Estimates for ideal, clean interfaces

hcp Er(10$\bar{1}$0) on rhombohedral KErS$_{2}$(10$\bar{1}$4) / ML-estimated r2SCAN+rVV10 (remark: this method failed a lab check: work of separation) / work of separation (WoS) 1.37 J/m²
monoclinic Al$_{2}$O$_{3}$(100) on tetragonal BaCu$_{2}$O$_{2}$(001) / ML-estimated r2SCAN+rVV10 / work of separation (WoS) 0.91 J/m²
P63/mmc La(0001) on Fd-3m Si(111) / ML-estimated r2SCAN+rVV10 (remark: this method failed a lab check: work of separation) / work of separation (WoS) 3.35 J/m²
orthorhombic Ag$_{2}$GeS$_{3}$(100) on tetragonal ZrO$_{2}$(101) / ML-estimated r2SCAN+rVV10 / work of separation (WoS) 0.4 J/m²